Estimates for ideal, clean interfaces

| Compound | Theory | Remark | Work of separation [J/m²] |
|---|---|---|---|
| film of HoTl(100) on SnO(001) | surrogate r2SCAN+rVV10 | this method failed a lab check: work of separation | 1.64 |
| film of TiSi(110) on HfS<sub>3</sub>(001) | surrogate r2SCAN+rVV10 | this method failed a lab check: work of separation | 1.7 |
| film of PtTe<sub>2</sub>(0001) on hexagonal YSi<sub>2</sub>(11-20) | surrogate r2SCAN+rVV10 | - | 0.77 |
| film of Ag<sub>2</sub>SiO<sub>3</sub>(010) on GdScO<sub>3</sub>(100) | surrogate r2SCAN+rVV10 | - | 1.49 |
| film of NiAl(110) on NbPd<sub>3</sub>(101) | surrogate r2SCAN+rVV10 | - | 3.87 |
| film of Ir(100) on ScPd<sub>3</sub>(110) | surrogate r2SCAN+rVV10 | - | 4.43 |
| Pm-3m HfRu(111) on R-3m TlBiS2(0001) | surrogate r2SCAN+rVV10 | this method failed a lab check: work of separation | 1.62 |
| film of Bi<sub>2</sub>TeO<sub>6</sub>(010) on Gd<sub>3</sub>NbO<sub>7</sub>(010) | surrogate r2SCAN+rVV10 | - | 1.86 |
| Fm-3m PbS(111) on Pnma SrTa2O6(101) | surrogate r2SCAN+rVV10 | - | 1 |
| P6/mmm MgB2(10-10) on Pm-3m MgPd(100) | surrogate r2SCAN+rVV10 | - | 3.17 |
| film of CuAu<sub>3</sub>(111) on rhombohedral MoS<sub>2</sub>(0001) | surrogate r2SCAN+rVV10 | this method failed a lab check: work of separation | 0.59 |
| film of Ti<sub>5</sub>Se<sub>4</sub>(100) on KH(110) | surrogate r2SCAN+rVV10 | this method failed a lab check: work of separation | 0.44 |